# Output of a DFT surrogate for real and hypothetical materials

MgBe3Se3S in #6 by ML-r2SCAN+rVV10 => bulk modulus 75 GPa
Cs2NpSc2Se6 in #12 by ML-r2SCAN+rVV10 => ΔHf -1.83 eV per atom
Cu2Ga2SeS3 in #5, N_S defect, in the growth that favours it most by ML-r2SCAN with HSE06 band edges (remark: further charges may be stable) => midgap formation energy 1.63 eV
glassy Mg0.57Si0.22Ti0.21O1.04N0.26 by an ML model of a learned potential => density 3.18 g/cm^3
interface between largely disordered CaRu and a-Al2O3, with 2 interfacial O atoms per nm² by ML-r2SCAN (remark: a learned potential made the glass; this method failed a lab check) => metal gate effective work function 3.21 eV
AgMg (110) coating on polar orthorhombic hafnia-type ZrO2 (110) by ML-r2SCAN+rVV10 with HSE06 band edges => n-type barrier height 1.37 eV
P63/mmc V2AlC(0001) on P63/mmc WB2(0001) by ML-r2SCAN+rVV10 (remark: this method failed a lab check) => work of interfacial separation 6.53 J/m2
NaTeO2Br in #11 by ML-r2SCAN+rVV10 => average electron effective mass 0.76 m0
Y2Co3CuAg4Te12 in R-3 by ML-r2SCAN+rVV10 => modulus of rigidity 22.1 GPa
Mn3Bi4(N2H4)2(OH)2S8 in #2, (10-1) surface plane, from the bulk band edges by ML-r2SCAN+rVV10 => ionization potential (IP) 4.45 eV
BaLaAgSi3 in #69, neutral V_Ba defect, Ba-rich by ML-r2SCAN => E_f 3.27 eV
tribarium diarsenate (Ba3(AsO4)2) in #166, (10-17) surface plane by ML-r2SCAN => ionization potential (IP) 5.87 eV
Td-MoTe2 contact to monolayer Bi2Te3 by ML-r2SCAN+rVV10 with HSE06 band edges (remark: this method failed a lab check) => n-type barrier height -0.20 eV
Cu(001) on GaPO4(01−12) (berlinite structure) by ML-r2SCAN+rVV10 with HSE06 band edges => n-type barrier height 2.43 eV
ZnGa3Sb2Te2 in #115, V_Te defect, in the growth that favours it most by ML-r2SCAN+rVV10 with HSE06 band edges (remark: further charges may be stable) => midgap formation energy 2.02 eV
K4NaTa3O12 in #229 by ML-HSE06 => estimated bandgap energy 0.00 eV